compound, space group, theory, Debye temperature [K]
Ca12Zn4Cu2Sn3Ge, No. 6, ML-DFT-r2SCAN, 273
In7Cu3TeS12, No. 12, ML-DFT-r2SCAN, 274
HfY6Al, No. 123, ML-DFT-r2SCAN, 250
V4Ir3Pt3O22, No. 2, ML-DFT-r2SCAN, 394
ZrIrPd, Cmcm, ML-DFT-r2SCAN, 301
Ge2AuCu, P4/mmm, ML-DFT-r2SCAN, 163
LaRhB3, No. 107, ML-DFT-r2SCAN, 513
Sr2Ni2GaSi, No. 99, ML-DFT-r2SCAN, 249
AlHf2W3, No. 65, ML-DFT-r2SCAN, 289
Ta4Si3Pd, No. 6, ML-DFT-r2SCAN, 387
La2Ni4CuP3, No. 115, ML-DFT-r2SCAN, 392
C16H4F10P4, No. 2, ML-r²SCAN+rVV10, 228
Sc3Pt4In, No. 166, ML-DFT-r2SCAN, 219
GeTeS3, No. 33, ML-r²SCAN+rVV10, 176
Cu3Te2, No. 55, ML-r²SCAN+rVV10, 200
ZrAuIn, P-62m, ML-DFT-r2SCAN, 258
CaScAlS4, No. 1, ML-DFT-r2SCAN, 395
ZrPd5Si4, No. 123, ML-DFT-r2SCAN, 349
Ca2HfSnO6, P21/c, ML-DFT-r2SCAN, 562
Pt2ZrIn, No. 59, ML-DFT-r2SCAN, 204
Ba3Al3Sb5, No. 167, ML-r²SCAN+rVV10, 191
Ba3Y3Fe2Ag3Te6S6, No. 63, ML-r²SCAN+rVV10, 226
Y3FeB7, No. 63, ML-DFT-r2SCAN, 777
Ac2SnSe4, No. 12, ML-r²SCAN+rVV10, 177